Surrogate-model predictions

tetragonal W$_{2}$B(001)/CsCl-type NdZn(100) | surrogate r2SCAN+rVV10 | work of interfacial separation 3.71 J m⁻²
fcc Au(111)/cubic NaBr(100) | surrogate r2SCAN+rVV10 (remark: this method failed a lab check: work of separation) | work of interfacial separation 0.44 J m⁻²
orthorhombic IrSi(010)/CsCl-type NdCd(111) | surrogate r2SCAN+rVV10 | work of interfacial separation 3.13 J m⁻²
P4/mbm Hf3Ge2(111) on C2/m As2Te3(001) | surrogate r2SCAN+rVV10 (remark: this method failed a lab check: work of separation) | work of interfacial separation 2.53 J m⁻²